Output of a DFT surrogate for materials that may not exist (not simulated directly).

Ba$_{10}$AlInSe$_{12}$ (110) surface [C2/m] by ML-r²SCAN+rVV10 -> E$_{surf}$ 0.5 J m-2
Ba4Sc2Mn3O13 [P-1], (-112) surface by ML-r²SCAN+U -> E$_{surf}$ 1.1 J m-2
Ti$_{2}$Ni$_{5}$AlB$_{2}$ (310) surface [P4/mbm] by ML-r2SCAN -> E$_{surf}$ 2.4 J m-2
Fe$_{2}$VO$_{4}$ (vanadium ferrite) [I4$_{1}$/amd], (101) face by ML-r2SCAN -> E$_{surf}$ 1.2 J m-2